Machine-learning estimates for real and hypothetical materials (not calculations):

At the ML-r2SCAN level, TbCo2In in Pmma shows a phonon-limited resistivity at 300 K of 55 μΩ cm.
According to ML-r2SCAN, Hf4BN3 in P6_3/mmc has a phonon-limited resistivity at 300 K of 32.5 μΩ cm.
According to ML-r2SCAN, Pt2IrO6 in P-3m1 has a phonon-limited resistivity at 300 K of 32.8 μΩ cm.
According to ML-r2SCAN, AlTi3V2N3 in P4/mmm has a phonon-limited resistivity at 300 K of 48 μΩ cm.
At the ML-PBEsol + SOC level, La3RhSe2 in P-3m1 shows a phonon-limited resistivity at 300 K of 80 μΩ cm.
According to ML-r2SCAN, Ca5Te5Ru6 in R-3c has a phonon-limited resistivity at 300 K of 164 μΩ cm.
At the ML-r2SCAN level, YPdGa in Pnma shows a phonon-limited resistivity at 300 K of 42.5 μΩ cm.
At the ML-r2SCAN level, ZnIn3CuSn in I4/mmm shows a phonon-limited resistivity at 300 K of 15.1 μΩ cm.
According to ML-r2SCAN, Ba4Sr3Ti9Au10 in Cmc2_1 has a phonon-limited resistivity at 300 K of 186 μΩ cm.
According to ML-PBEsol, Ba4Zn2Ga6Cu3Pb in P-6 has a phonon-limited resistivity at 300 K of 63 μΩ cm.
According to ML-r2SCAN, Mg3Ti2Ni3As5 in Cmcm has a phonon-limited resistivity at 300 K of 79 μΩ cm.
At the ML-r2SCAN level, Ca4Sc2Cu3Tc3 in P6_3/mmc shows a phonon-limited resistivity at 300 K of 63 μΩ cm.
At the ML-r2SCAN level, LiHf3N4 in Pm-3m shows a phonon-limited resistivity at 300 K of 16.2 μΩ cm.
According to ML-r2SCAN, CaY5Au6 in Cmmm has a phonon-limited resistivity at 300 K of 28.2 μΩ cm.
At the ML-r2SCAN level, ScHf3Al8 in P3m1 shows a phonon-limited resistivity at 300 K of 41.0 μΩ cm.
At the ML-r2SCAN level, Li2CaAl in F-43m shows a phonon-limited resistivity at 300 K of 20.2 μΩ cm.
According to ML-PBEsol + SOC, Li16Bi12TeSe3 in Pnma has a phonon-limited resistivity at 300 K of 48 μΩ cm.
At the ML-r2SCAN level, Co15NiBP16Rh2 in P-42m shows a phonon-limited resistivity at 300 K of 28.7 μΩ cm.
At the ML-r2SCAN level, Nb4BS4 in I4/mcm shows a phonon-limited resistivity at 300 K of 101 μΩ cm.
According to ML-r2SCAN, Y2TiAgH9Pd9 in P4/mmm has a phonon-limited resistivity at 300 K of 22.1 μΩ cm.
According to ML-PBEsol + SOC, BaAlP in I4_1md has a phonon-limited resistivity at 300 K of 80 μΩ cm.
At the ML-r2SCAN level, Cu4Se5P in Pmmn shows a phonon-limited resistivity at 300 K of 78 μΩ cm.
According to ML-r2SCAN, Sc2HfTaRh4 in Cm has a phonon-limited resistivity at 300 K of 24.9 μΩ cm.
According to ML-PBEsol + SOC, Y3V2Te in P6_3/mmc has a phonon-limited resistivity at 300 K of 160 μΩ cm.
According to ML-r2SCAN, PdNbP2 in Pmc2_1 has a phonon-limited resistivity at 300 K of 67 μΩ cm.
According to ML-r2SCAN, MnWCN in Pmm2 has a phonon-limited resistivity at 300 K of 34.9 μΩ cm.
According to ML-r2SCAN, SmReCo in Imma has a phonon-limited resistivity at 300 K of 50 μΩ cm.
According to ML-PBEsol + SOC, Zr2SnC in P6_3/mmc has a phonon-limited resistivity at 300 K of 16.2 μΩ cm.
According to ML-PBEsol, Ni3SnGe in P-3m1 has a phonon-limited resistivity at 300 K of 8.8 μΩ cm.
According to ML-PBEsol, FeTi3 in Fm-3m has a phonon-limited resistivity at 300 K of 54 μΩ cm.
According to ML-r2SCAN, ScZn3 in R32 has a phonon-limited resistivity at 300 K of 28.2 μΩ cm.
At the ML-r2SCAN level, Sc3GaN in Pm-3m shows a phonon-limited resistivity at 300 K of 22.3 μΩ cm.